ML-r2SCAN+rVV10 with HSE06 band edges predicts that Fd-3m ZrMo2(111) on I41/amd YPO4(110) (remark: this method failed a lab check) has an E_c − E_F at the interface of 2.52 eV. ML-r2SCAN+rVV10 with HSE06 band edges gives Fm-3m PtSn2(110) on Cm B4C(010) (remark: this method failed a lab check) an E_c − E_F at the interface of 2.28 eV. ML-r2SCAN+rVV10 with HSE06 band edges gives the Fm-3m ScSe(100)/P312 SrGeTeO6(11-22) interface (remark: this method failed a lab check) an E_c − E_F at the interface of 0.68 eV. ML-r2SCAN+rVV10 with HSE06 band edges predicts that the P6/mmm YSi2(11-20)/P2_1/c Ca3WO6(010) interface (remark: this method failed a lab check) has an E_c − E_F at the interface of 0.49 eV. ML-r2SCAN+rVV10 with HSE06 band edges gives the Pnma SrNbO3(010)/Pcca BiGaO3(001) interface (remark: this method failed a lab check) an E_c − E_F at the interface of 0.11 eV. ML-r2SCAN+rVV10 with HSE06 band edges gives the Fm-3m Au(110)/R-3m GaGeTe(0001) interface (remark: this method failed a lab check) an E_c − E_F at the interface of 0.31 eV. ML-r2SCAN+rVV10 with HSE06 band edges predicts that the P-62m Pd2Si(10-10)/I4/mmm Ba2ZrO4(001) interface (remark: this method failed a lab check) has an E_c − E_F at the interface of 1.44 eV. ML-r2SCAN+rVV10 with HSE06 band edges predicts that Fm-3m Pt(100) on I4/mmm Ba2ZnN2(001) (remark: this method failed a lab check) has an E_c − E_F at the interface of 0.85 eV.